Estimates, from a fitted model

ML-estimated band gap [electronvolts]
RbYGeS4 is 3.2
Ga5Ag7Se3S8 is 2.0
Er4Cl3BrO4 is 5.8
Cs2NdO2.76N0.24 is 2.8
Cs4HgSe3.6S0.4HO0.5 (P21/c, monoclinic) is 1.8
SrAg2SnSe4 (strontium silver tin selenide) is 1.2
CsLiSe (cesium lithium selenide) is 3.2
Mg3Ga4Se21Cd12 is 2.1
RbTbCdTe3 (rubidium terbium cadmium telluride) is 1.8
CsIn0.75Ga0.25SnS4 is 2.8
Bi0.9Sb1.1Te2S is 0.30
Tl2Zn3S4 is 2.5
Sb1.95P0.05O3 is 3.3
MnSeO4·2H2O is 3.6
BiSBr0.8Cl0.2 is 1.9
K1.8Rb0.2GaB5H8O14 is 5.6